# Output of a DFT surrogate for known or invented materials (not first-principles results)

At the ML-HSE level, the (0 1 0) face of orthorhombic AgHgSCl in No. 51 (from the bulk band edges) shows an E_vac − E_VBM of 6.8 eV. According to ML-r2SCAN+U, rhombohedral LiP₅S₇Cl in No. 160 has a bulk modulus of 14 GPa. According to ML-r2SCAN+rVV10, a film of silver(111) on Si-terminated A15-structured trimolybdenum silicide (110) (remark: this method failed a lab check) has a work of separation W_sep of 2.2 J m⁻². At the ML-r²SCAN level, Mn3Rh13 in Amm2 shows a formation energy of -0.1 eV per atom. At the ML-r²SCAN level, tetragonal CaPd₂P₄ in No. 139 shows a ρ(300 K) of 52 μΩ·cm. At the ML-RPBE level, the (1 0 0) face of monoclinic Pt₈Rh₂Cu in No. 12 shows an energy of adsorption of OH (GGA-RPBE) of 0.6 eV. At the ML-r2SCAN+D4 level, monoclinic BaCr₄S₇ in No. 14 shows an average LTC at 300 K excluding isotope scattering, from r2SCAN Boltzmann transport calculations of 1.6 W/m-K. At the ML-r2SCAN+rVV10 with HSE06 band edges level, monolayer SnS2 on ZrC(100) (remark: this method failed a lab check) shows an n-SBH of 0.1 eV.